{"compound": "EuLiPS4", "space_group": "I4_1/acd, #142", "system": "antisite Eu on the P sublattice", "method": "ML-HSE06", "remark": "further charges may be stable", "(0/-1) level relative to the valence band maximum [eV]": 0.99}